Values estimated by a neural network for known or invented materials.

When an oxygen monovacancy in Mo2RhAgO8 (space group #164) (under the most favorable growth conditions for the defect) is calculated with ML-r2SCAN with HSE06 band edges (remark: further charges may be stable), the defect formation energy with EF halfway between the VBM and CBM is 2.6 eV. We ran ML-r2SCAN with HSE06 band edges on Ga vacancy in Sc3GaP4 (space group P-43m) (in the growth that favours it most) (remark: further charges may be stable) and found that its defect formation energy with EF halfway between the VBM and CBM is 3.1 eV. We ran ML-r2SCAN with HSE06 band edges on silicon replacing boron in Mg5B3O9F (space group #62) (under the most favorable growth conditions for the defect) (remark: further charges may be stable) and found that its defect formation energy with EF halfway between the VBM and CBM is 1.3 eV. When gadolinium replacing hafnium in o-HfO2 (space group #29) (under the most favorable growth conditions for the defect) is calculated with ML-r2SCAN with HSE06 band edges (remark: further charges may be stable), the defect formation energy with EF halfway between the VBM and CBM is -0.6 eV. We ran ML-r2SCAN with HSE06 band edges on a magnesium antisite on the silicon site in Mg2SiO4 (space group #74) (under the most favorable growth conditions for the defect) (remark: further charges may be stable) and found that its defect formation energy with EF halfway between the VBM and CBM is 1.3 eV. We ran ML-r2SCAN with HSE06 band edges on Br on O's site in YGaO3 (space group Pnma) (in the growth that favours it most) (remark: further charges may be stable) and found that its defect formation energy with EF halfway between the VBM and CBM is 3.2 eV. We ran an ML model of the study of a defect (r2SCAN, against HSE06's band edges) on a hydrogen interstitial in marcasite-type OsTe2 (remark: further charges may be stable) and found that its mid-gap defect formation energy in the most favourable chemical-potential limit is 1.5 eV. We ran ML-r2SCAN+rVV10 with HSE06 band edges on a selenium monovacancy in ScCuCaSe3 (space group #11) (under the most favorable growth conditions for the defect) (remark: further charges may be stable) and found that its defect formation energy with EF halfway between the VBM and CBM is 2.5 eV. We ran ML-r2SCAN with HSE06 band edges on an aluminum monovacancy in Al2HgSe4 (space group #82) (under the most favorable growth conditions for the defect) (remark: further charges may be stable) and found that its defect formation energy with EF halfway between the VBM and CBM is 2.1 eV. When ruthenium replacing antimony in RbSb2 (space group #12) (under the most favorable growth conditions for the defect) is calculated with ML-r2SCAN+rVV10 with HSE06 band edges (remark: further charges may be stable), the defect formation energy with EF halfway between the VBM and CBM is 2.7 eV. When dysprosium replacing calcium in CaSO4 (space group #63) (under the most favorable growth conditions for the defect) is calculated with ML-r2SCAN with HSE06 band edges (remark: further charges may be stable), the defect formation energy with EF halfway between the VBM and CBM is 0.9 eV. When nitrogen replacing phosphorus in Sn3Cd2BeAs3P3 (space group #24) (under the most favorable growth conditions for the defect) is calculated with ML-r2SCAN with HSE06 band edges (remark: further charges may be stable), the defect formation energy with EF halfway between the VBM and CBM is 2.5 eV. When the magnesium self-interstitial in MgOs2O10P2 (space group #14) (under the most favorable growth conditions for the defect) is calculated with ML-r2SCAN with HSE06 band edges (remark: further charges may be stable), the defect formation energy with EF halfway between the VBM and CBM is 3.0 eV. We ran ML-r2SCAN+rVV10 with HSE06 band edges on a magnesium antisite on the zinc site in ordered Mg0.25Cd0.25Zn0.5Te (space group #121) (under the most favorable growth conditions for the defect) (remark: further charges may be stable) and found that its defect formation energy with EF halfway between the VBM and CBM is 0.0 eV. When the fluorine self-interstitial in CdSrPF (space group #129) (under the most favorable growth conditions for the defect) is calculated with ML-r2SCAN with HSE06 band edges (remark: further charges may be stable), the defect formation energy with EF halfway between the VBM and CBM is 1.4 eV. When interstitial H in Cs2Au2TiTe4 (space group P42/mcm) is calculated with an ML model of the study of a defect (r2SCAN+rVV10, against HSE06's band edges) (remark: further charges may be stable), the mid-gap defect formation energy in the most favourable chemical-potential limit is 1.8 eV. When fluorine replacing selenium in Sb2Te2Se (space group #166) (under the most favorable growth conditions for the defect) is calculated with ML-r2SCAN+rVV10 with HSE06 band edges (remark: further charges may be stable), the defect formation energy with EF halfway between the VBM and CBM is 1.0 eV. We ran an ML model of the study of a defect (r2SCAN, against HSE06's band edges) on a hydrogen interstitial in AuAgI2 (space group #9) (remark: further charges may be stable) and found that its mid-gap defect formation energy in the most favourable chemical-potential limit is 1.6 eV. When N on O's site in MgAlBO4 (space group Pnma) is calculated with an ML model of the study of a defect (r2SCAN, against HSE06's band edges) (remark: further charges may be stable), the mid-gap defect formation energy in the most favourable chemical-potential limit is 1.9 eV. When a ruthenium interstitial in Ca2Ge7O16 (space group #117) is calculated with an ML model of the study of a defect (r2SCAN, against HSE06's band edges) (remark: further charges may be stable), the mid-gap defect formation energy in the most favourable chemical-potential limit is 2.3 eV. When a calcium monovacancy in SnCa2O4 (space group #55) (under the most favorable growth conditions for the defect) is calculated with ML-r2SCAN with HSE06 band edges (remark: further charges may be stable), the defect formation energy with EF halfway between the VBM and CBM is 2.2 eV. When a hafnium monovacancy in HfSrSi2O7 (space group #5) (under the most favorable growth conditions for the defect) is calculated with ML-r2SCAN with HSE06 band edges (remark: further charges may be stable), the defect formation energy with EF halfway between the VBM and CBM is 4.4 eV. We ran ML-r2SCAN with HSE06 band edges on Sb on O's site in La3SbO7 (space group Cmcm) (in the growth that favours it most) (remark: further charges may be stable) and found that its defect formation energy with EF halfway between the VBM and CBM is 4.2 eV. When a barium monovacancy in ZrGa2Ba3O8 (space group #164) (under the most favorable growth conditions for the defect) is calculated with ML-r2SCAN with HSE06 band edges (remark: further charges may be stable), the defect formation energy with EF halfway between the VBM and CBM is 0.4 eV.